Properties predicted by machine learning for real and hypothetical materials (not first-principles results)

Crystal; Symmetry; Case; Method; Remark; Result
Sc₂Ni₂AgPbS₅; P4̄m2; (112)-oriented surface; ML-r2SCAN+rVV10; -; work function 4.67 eV
KNa₂PSe₄; I4̄2m; -; ML-r²SCAN; -; electronic permittivity by r2SCAN 4.35
PdAuAl₄; P4/mmm; -; ML-r²SCAN; -; resistivity at 300 K 6.5 μΩ cm
TiGe₂O₆; C2/c; neutral oxygen vacancy defect (VO), O-rich; ML-r²SCAN; -; defect formation energy 3.18 eV
P63/mmc MoTe2(0001) on P-3m1 CaMg2As2(0001); -; -; ML-r2SCAN+rVV10 with HSE06 band edges; -; valence offset (film less substrate) -0.87 eV
K₃Ba₃Li₃Er₃SbSe₁₃; P1̄; -; ML-HSE; -; energy of formation -1.66 eV per atom
GaSb/Hg0.125Cd0.875Se on GaAs(001); -; -; ML-HSE06 + SOC; this method failed a lab check; electron barrier from the first layer into the second -0.83 eV
Rb₂TlBi; P2₁/m; -; ML-r²SCAN; -; electronic permittivity by r2SCAN 10.1
Zn₂InPN₄; Pmn2₁; (230)-oriented surface; ML-r2SCAN+rVV10; -; surface energy 1.72 J/m²
BiInO₃/NaSbO₃ heterojunction on Sr₀.₅Pb₀.₅SnO₃(001); -; -; an ML model of a dielectric-dependent hybrid + SOC; this method failed a lab check; electron barrier from the first layer into the second -2.04 eV
TiS₃ monolayer in contact with Ru(112̄0); -; -; ML-r2SCAN+rVV10 with HSE06 band edges; this method failed a lab check; electron barrier 0.08 eV
glassy SiO₂–B₂O₃–GeO₂ (50.9 mol% SiO₂, 21.2 mol% B₂O₃, 27.9 mol% GeO₂); -; -; ML-r2SCAN with HSE06's shift; "a learned potential made the glass; this method failed a lab check"; estimated Tauc gap 6.26 eV
glassy Ge₃₂Si₂₃Se₄₅ (at.%); -; -; an ML model of a learned potential; -; density 3.93 g/cm³
In₀.₁₂₅Ga₀.₈₇₅P/Hg₀.₂₅Zn₀.₇₅S₀.₆₂₅Se₀.₃₇₅ heterojunction on In₀.₁₂₅Ga₀.₈₇₅As(001); -; -; ML-HSE06 + SOC; this method failed a lab check; electron barrier from the first layer into the second -0.46 eV
glassy Sn₁₄S₈₆ (at.%); -; -; ML-r2SCAN+rVV10; a learned potential made the glass; Young's modulus 13.9 GPa
glassy ZnO–MgO–GeO₂–In₂O₃ (40.4 mol% ZnO, 35.1 mol% MgO, 18.1 mol% GeO₂, 6.4 mol% In₂O₃); -; -; ML-r2SCAN+rVV10; a learned potential made the glass; formation energy -2.04 eV/atom
BaYO(BO₃); C2/m; yttrium–barium anti-site defect pair, charge: 0; ML-r²SCAN; -; energy to exchange two nearby atoms 1.57 eV
RbTeF5; Pnma; (210) surface; ML-r²SCAN; -; ionization potential 7.72 eV
P₂MgSnO₆; P2₁/c; -; ML-r²SCAN; -; hole mass 2.51 m_e
bilayer AlGeSe3; -; -; ML-r2SCAN+rVV10; this method failed a lab check; work of separation 0.249 J/m²
Os(0001)/Si-ended RuSi(111) (caesium chloride structure) stack; -; -; ML-r2SCAN+rVV10; this method failed a lab check; work of separation 4.02 J/m²
glassy Ge₅₆As₆P₃₈ (at.%); -; -; ML-r²SCAN; a learned potential made the glass; static dielectric constant 20.3
amorphous Ga7Si9Se49Te35; -; -; ML-r2SCAN+D3; a learned potential made the glass; formation energy -0.14 eV/atom
Ta; Im-3m; dilute Ti solute; ML-r²SCAN; -; heat of solution from its element 0.30 eV